A fitted model's guesses for possibly hypothetical materials

Calculations on Zr3SiCo8 (space group R3m) with ML-r2SCAN yield a volume magnetization μ_0M of 0.668 T.